{"compound": "Sn3MoO6", "space_group": "P-1", "method": "ML-r²SCAN+rVV10", "energy distance from the lowest conduction band to the next [eV]": 0.29}
{"compound": "C₂₀H₃₉N₅O₇", "space_group": "#1", "method": "ML-r²SCAN+rVV10", "energy distance from the lowest conduction band to the next [eV]": 0.21}
{"compound": "Na3Ca6Cd2WNO11", "space_group": "P-1", "method": "ML-r²SCAN", "energy distance from the lowest conduction band to the next [eV]": 0.38}
{"compound": "C₂₁H₂₅NO₆", "space_group": "#1", "method": "ML-r²SCAN+rVV10", "energy distance from the lowest conduction band to the next [eV]": 0.22}
{"compound": "Na₃LaU₂As₆ (sodium lanthanum uranium arsenide)", "space_group": "#12", "method": "ML-r²SCAN", "energy distance from the lowest conduction band to the next [eV]": 0.05}
{"compound": "SrSnSi2O7", "space_group": "Cmcm", "method": "ML-r²SCAN", "energy distance from the lowest conduction band to the next [eV]": 1.37}
{"compound": "barium metaniobate", "space_group": "#6", "method": "ML-r²SCAN", "energy distance from the lowest conduction band to the next [eV]": 0.08}
{"compound": "NaLi₂AuO₂ (sodium lithium gold oxide)", "space_group": "#58", "method": "ML-r²SCAN", "energy distance from the lowest conduction band to the next [eV]": 0.09}
{"compound": "AlAsTeO5", "space_group": "P-1", "method": "ML-r²SCAN", "energy distance from the lowest conduction band to the next [eV]": 0.50}
{"compound": "C6H8CdN10O2", "space_group": "Fdd2", "method": "ML-r²SCAN+rVV10", "energy distance from the lowest conduction band to the next [eV]": 0.00}
{"compound": "In2SbP", "space_group": "Cm", "method": "ML-r²SCAN+rVV10", "energy distance from the lowest conduction band to the next [eV]": 1.05}
{"compound": "C₁₁H₁₃NO₂", "space_group": "#5", "method": "ML-r²SCAN+rVV10", "energy distance from the lowest conduction band to the next [eV]": 0.07}